Surrogate-model predictions

With ML-r2SCAN+rVV10, we obtain for CsCl-type ThTe(110) on a cubic PdCu3(110) substrate a W_sep of 3.04 J m⁻².